Estimates for ideal, clean interfaces

Zr (0001)/Sr3V2O8 (0001) was studied in estimated r2SCAN+rVV10 (remark: this method failed a lab check: work of separation), where its interfacial work of separation equals 1.7 J m-2.

Within estimated r2SCAN+rVV10, Mo3B2 (110)/Nb3Sn (110) is found to have an interfacial work of separation of 6.1 J m-2.

Ti3AlC (100)/PaAs (100) was studied in estimated r2SCAN+rVV10, where its interfacial work of separation equals 3.7 J m-2.

Co2MnSn (110)/LaYO3 (001) was studied in estimated r2SCAN+rVV10 (remark: this method failed a lab check: work of separation), where its interfacial work of separation equals 2 J m-2.

InP (100)/As2O5 (100) was studied in estimated r2SCAN+rVV10, where its interfacial work of separation equals 2.2 J m-2.

WB (001)/MgB2 (0001) was studied in estimated r2SCAN+rVV10, where its interfacial work of separation equals 4.7 J m-2.

AgCu2PS4 (010)/BaAgP (0001) was studied in estimated r2SCAN+rVV10, where its interfacial work of separation equals 0.7 J m-2.

Within estimated r2SCAN+rVV10, Cu (100)/K2HgO2 (110) (remark: this method failed a lab check: work of separation) is found to have an interfacial work of separation of 0.9 J m-2.

TiRu (111)/Bi (0001) was studied in estimated r2SCAN+rVV10, where its interfacial work of separation equals 2.5 J m-2.

Ti2Se (110)/Ga2Se3 (010) was studied in estimated r2SCAN+rVV10 (remark: this method failed a lab check: work of separation), where its interfacial work of separation equals 2.4 J m-2.

Within estimated r2SCAN+rVV10, P63/mmc Nb2GaC(0001) on P63/mmc Mg(10-11) is found to have an interfacial work of separation of 3.1 J m-2.

Within estimated r2SCAN+rVV10, NbRu (101)/GeF2 (011) (remark: this method failed a lab check: work of separation) is found to have an interfacial work of separation of 1.9 J m-2.